Machine-learning estimates, not calculations

{"formula": "CdF2(111) [Fm-3m]/CrGeTe3(0001) [R-3] stack", "xc": "ML-estimated r2SCAN+rVV10", "work of separation W_sep [J m-2]": 0.45}
{"formula": "ZrB2(10-11) [P6/mmm]/AgInO2(01-12) [R-3m] stack", "xc": "ML-estimated r2SCAN+rVV10", "remark": "this method failed a lab check: work of separation", "work of separation W_sep [J m-2]": 2.47}
{"formula": "YPt3(100) [Pm-3m]/Pd(111) [Fm-3m] stack", "xc": "ML-estimated r2SCAN+rVV10", "work of separation W_sep [J m-2]": 3.75}
{"formula": "C2/c Ba2ZnO3(001) on Fd-3m ZnGa2O4(100)", "xc": "ML-estimated r2SCAN+rVV10", "work of separation W_sep [J m-2]": 2.15}
{"formula": "P63/mmc NiSb(10-10) on P63/mmc Ti2GaN(0001)", "xc": "ML-estimated r2SCAN+rVV10", "work of separation W_sep [J m-2]": 3.14}
{"formula": "BiOBr(001) [P4/nmm]/Sr2NBr(10-11) [R-3m] stack", "xc": "ML-estimated r2SCAN+rVV10", "work of separation W_sep [J m-2]": 0.42}
{"formula": "PrHg(100) [Pm-3m]/FeNi3(100) [Pm-3m] stack", "xc": "ML-estimated r2SCAN+rVV10", "work of separation W_sep [J m-2]": 3.65}
{"formula": "Ce(111) on CaWO4(001) (scheelite structure)", "xc": "ML-estimated r2SCAN+rVV10", "remark": "this method failed a lab check: a work of adhesion's change between two substrates", "work of separation W_sep [J m-2]": 1.33}